Estimates, from a fitted model

# ML-estimated band-gap energy [eV]; ML-estimated static dielectric constant; ML-estimated Debye temperature Θ_D [kelvin]; ML-estimated bulk modulus [gigapascals]
NaGaS2O8: 6.58 7.1 435 42.7
ruthenium osmium selenide (Ru0.06Os0.94Se2): 1.16 20.2 350 173
KCaP0.94As0.06S4: 3.58 9.0 258 24.2
hafnium aluminum oxide (Hf2Al2O7): 5.82 19.4 597 215
silver aluminum bismuth selenide (AgAl0.98Bi0.02Se2): 2.56 8.2 208 57
Ca0.2Ba1.8NF: 1.97 32.2 226 51
cadmium cobalt telluride (Cd0.9766Co0.0234Te): 1.54 10.6 159 41.3
Sn2SbS0.86Se1.14I3: 1.55 37.7 142 20.8
indium aluminum selenide (InAlSe3): 2.33 10.4 210 33.9
erbium tin sulfide (Er2Sn2S7): 1.76 19.4 281 68
I41/amd TbBiP2O8: 4.63 16.2 399 105
Mg2TeMoO7 (P21, No. 4): 4.32 9.2 351 49.2
RbInTe2.85Zr0.15O8: 3.93 15.2 237 33.4
Ba3SiNiO2: 0.58 21.2 228 53
Rb2BeSe2(H2O)2: 3.85 6.0 203 17.1
indium nickel selenide (In3NiSe5): 1.12 13.0 193 36.2
Fe0.12Bi2.88ClO4: 2.28 25.0 202 46.1
Li2SnTe0.6Se2.4 (Cc, No. 9): 1.61 9.4 199 28.3
Rb2PdC1.92N0.08: 2.70 9.5 191 30.8
Co2La2S2O3 (I4/mmm, No. 139): 1.50 21.0 318 90
titanium vanadium cadmium oxide (Ti0.96V0.04CdO3): 3.54 49.9 461 171
Au3RbP2Se10: 1.79 11.2 143 18.2
Ti0.94Sn0.06S2.03H0.06 (P42/mnm, No. 136): 0.68 78 326 46.9
Li6Ho0.85Er0.15B3O9: 6.42 8.5 554 77
K13As4N10Cl3 (Fm-3m, No. 225): 2.98 7.6 259 28.4
cobalt zinc oxide (Co0.47Zn0.53O): 2.77 13.5 466 172
LiTa0.06Nb0.94S3: 1.14 28.2 304 49.1
Ni2Ba2Te3S2O16: 3.70 9.7 317 47.6
indium gallium antimonide (In0.04Ga0.96Sb): 0.66 15.9 266 55
SeMgBi: 0.54 18.8 178 37.0
ytterbium samarium vanadium oxide (Yb0.82Sm0.18VO4): 3.67 12.2 420 137
CsSeCI: 2.71 6.4 101 10.7